# Estimates from a network trained on simulations for known or invented materials (not calculations)

At the ML-r²SCAN+rVV10 with HSE06 band edges level, fcc Au(110) on top of orthorhombic KO(111) (remark: this method failed a lab check) shows an electron barrier of 3.36 eV.

At the ML-r2SCAN level, the MoN–AlGaAs₂(001) interface shows an interface energy of -2.70 J/m².

According to ML-r²SCAN with HSE06 band edges, VRh3 on α-Ga2O3(11-20) (remark: this method failed a lab check) has an electron barrier of 0.81 eV.

According to ML-r²SCAN+rVV10, the cubic YIr₂(111)/tetragonal Hf₅Te₄(110) interface (remark: this method failed a lab check) has a work of separation of 2.28 J/m².